ML-r²SCAN+rVV10 with HSE06 band edges gives Pb(111) on LiYF4(112) (scheelite structure) a φ_Bn of 3.74 eV.
ML-r2SCAN gives YMgGa4Pt8 (space group P63/m) an ω_p of 3.45 eV.
ML-r2SCAN gives ScRu on InGaP2(001) an interface energy E_int of -0.88 J/m2.
ML-r2SCAN predicts that the Nb-Co-Pt compound Nb₄₇CoPt₄₈ (space group No. 6) has a formation energy per atom of -0.68 eV per atom.
ML-r²SCAN with HSE06 band edges gives a film of Au₂Pb on Si (111) (remark: this method failed a lab check) a φ_Bn of 0.75 eV.
ML-r²SCAN+rVV10 with HSE06 band edges gives the NiAl (110)/Bi₂Se₃ monolayer junction (remark: this method failed a lab check) a φ_Bn of -0.71 eV.
ML-r²SCAN with HSE06 band edges predicts that Zr vacancy in SrZrO3 (space group R-3c) (remark: further charges may be stable) has a (+/0) donor level above the valence band of 1.43 eV.
ML-r2SCAN gives the (111) surface plane of Pd-Cu compound PdCu₃ (space group No. 221) a r²SCAN adsorption energy of NH₃ of -0.74 eV.
ML-r²SCAN and HSE06 gives LaMn₃Ga₂Sb₂O₁₂ (space group No. 201) a static ε_r of 18.3.
ML-HSE06 + spin-orbit coupling predicts that the interface of Al₀.₃₇₅In₀.₆₂₅P with Ge on GaAs(001) (remark: this method failed a lab check) has a VBM of In₀.₆₂₅Al₀.₃₇₅P relative to Ge of -1.14 eV.
an ML model of a dielectric-dependent hybrid + spin-orbit coupling gives BaZr0.75Ti0.25O3/Sr0.5Pb0.5SnO3 on SrSnO3(001) (remark: this method failed a lab check) a CBM of Sr₀.₅Pb₀.₅SnO₃ relative to BaZr₀.₇₅Ti₀.₂₅O₃ of -0.46 eV.
ML-HSE06 predicts that Li2MnTiS4 (space group P2/m) has an estimated band gap of 0.12 eV.